Surrogate-model predictions

With ML-estimated HSE, we obtain for B on Al's site next to Y on Al's site in alpha-Al2O3 (R-3c) a binding energy (positive if they attract) (B_Al(-2) + Y_Al(0) + 2 e⁻ → B_Al–Y_Al(-4)) of 1.12 eV.
Calculations on As on Zr's site next to interstitial Na in HfZrO4 (Pc) (an ordered alloy) with ML-HSE yield a binding energy (positive if they attract) (As_Zr(-3) + Na_i(+1) → As_Zr–Na_i(-2)) of 1.16 eV.
Calculations on a native O interstitial next to an Y-on-Zr substitution in baddeleyite (zirconium dioxide) with estimated HSE yield a binding energy (positive if they attract) (Y_Zr(-1) + O_i(-2) → Y_Zr–O_i(-3)) of -0.06 eV.
Calculations on a Li-on-Si substitution next to a Hf-on-Si substitution in alpha-quartz silicon dioxide (P3221) with surrogate HSE yield a binding energy (positive if they attract) (Hf_Si(0) + Li_Si(-1) → Hf_Si–Li_Si(-1)) of 1.76 eV.
Calculations on H at an interstitial site next to a Sn-on-Hf substitution in monoclinic hafnia (P21/c) with ML-predicted HSE yield a binding energy (positive if they attract) (Fermi level at mid-gap) of 0.1 eV.
Calculations on C on Al's site next to Sc on Al's site in wurtzite AlN (P63mc) with ML-HSE yield a binding energy (positive if they attract) (C_Al(+2) + Sc_Al(0) → C_Al–Sc_Al(+2)) of 0.47 eV.
With estimated HSE, we obtain for a Cl-on-P substitution next to an As-on-In substitution in cubic indium(III) phosphide (F-43m) a binding energy (positive if they attract) (Fermi level at the valence band's top) of -0.37 eV.
With surrogate HSE, we obtain for P on Si's site next to interstitial Li in 3C-SiC (F-43m) a binding energy (positive if they attract) (between neutral defects) of -0.53 eV.
With estimated HSE, we obtain for a W-on-In substitution next to a Te-on-O substitution in IGZO (InGaZnO4) (P2/m) (an ordered alloy) a binding energy (positive if they attract) (Te_O(0) + W_In(+1) → Te_O–W_In(+1)) of 0.31 eV.
Calculations on Re on In's site next to Sr on In's site in CuAu-I ordered InGaAs2 (P-4m2) (an ordered alloy) with ML-estimated HSE yield a binding energy (positive if they attract) (Re_In(+2) + Sr_In(-1) → Re_In–Sr_In(+1)) of 0.58 eV.
Calculations on a Si-on-Zn substitution next to a P-on-Zn substitution in zinc telluride (ZnTe) (F-43m) with ML-HSE yield a binding energy (positive if they attract) (P_Zn(-1) + Si_Zn(0) → P_Zn–Si_Zn(-1)) of 0.47 eV.
With ML-predicted HSE, we obtain for Li at an interstitial site next to a Zn-on-Ge substitution in alpha-quartz germania a binding energy (positive if they attract) (Zn_Ge(-2) + Li_i(+1) → Zn_Ge–Li_i(-1)) of 2.24 eV.
Calculations on a P-on-Ti substitution next to a K-on-Ti substitution in anatase titania (I41/amd) with estimated HSE yield a binding energy (positive if they attract) (K_Ti(-1) + P_Ti(+1) → K_Ti–P_Ti(0)) of 1.03 eV.
Calculations on K on Ga's site next to Sn on Ga's site in wurtzite GaN (P63mc) with surrogate HSE yield a binding energy (positive if they attract) (between neutral defects) of 2.67 eV.
With ML-estimated HSE, we obtain for Be on Zn's site next to Cu on Zn's site in wurtzite ZnO (P63mc) a binding energy (positive if they attract) (Be_Zn(0) + Cu_Zn(+1) → Be_Zn–Cu_Zn(+1)) of 0.13 eV.
Calculations on a S-on-O substitution next to a Mg-on-In substitution in cubic indium(III) oxide with estimated HSE yield a binding energy (positive if they attract) (Mg_In(-1) + S_O(+4) → Mg_In–S_O(+3)) of 2.6 eV.
Calculations on N at an interstitial site next to a Mg-on-Sn substitution in tetragonal rutile stannic oxide with ML-HSE yield a binding energy (positive if they attract) (Mg_Sn(-2) + N_i(+1) → Mg_Sn–N_i(-1)) of 1.81 eV.
Calculations on Co at an interstitial site next to an O substitutional in diamond cubic silicon (Fd-3m) with surrogate HSE yield a binding energy (positive if they attract) (Fermi level at the conduction band's bottom) of 1.72 eV.
Calculations on Ge on Ga's site next to K on Ga's site in zinc-blende GaAs (F-43m) with ML-predicted HSE yield a binding energy (positive if they attract) (Ge_Ga(+1) + K_Ga(-1) → Ge_Ga–K_Ga(0)) of 0.48 eV.
Calculations on Na at an interstitial site next to a S-on-O substitution in wurtzite beryllia with ML-predicted HSE yield a binding energy (positive if they attract) (between neutral defects) of 0.65 eV.
With ML-predicted HSE, we obtain for Bi on Ge's site next to a vacancy of Ge in diamond-cubic Ge (Fd-3m) a binding energy (positive if they attract) (Bi_Ge(+1) + v_Ge(-4) → Bi_Ge–v_Ge(-3)) of 1.75 eV.
With estimated HSE, we obtain for K at an interstitial site next to a N vacancy in beta-silicon nitride a binding energy (positive if they attract) (between neutral defects) of 4.56 eV.
With ML-estimated HSE, we obtain for B on Sc's site next to Cl on O's site in cubic Sc2O3 (Ia-3) a binding energy (positive if they attract) (B_Sc(-1) + Cl_O(0) → B_Sc–Cl_O(-1)) of 2.19 eV.
Calculations on C at an interstitial site next to a Re-on-Sn substitution in alpha-stannous oxide with ML-HSE yield a binding energy (positive if they attract) (between neutral defects) of 0.9 eV.
Calculations on a N-on-Sb substitution next to a Mg-on-Ga substitution in zinc-blende gallium antimonide with ML-predicted HSE yield a binding energy (positive if they attract) (Mg_Ga(-1) + N_Sb(0) → Mg_Ga–N_Sb(-1)) of 0.83 eV.
With estimated HSE, we obtain for a Si substitutional next to a Na substitutional in carbon (C) (Fd-3m) a binding energy (positive if they attract) (Na_C(-3) + Si_C(0) → Na_C–Si_C(-3)) of -0.86 eV.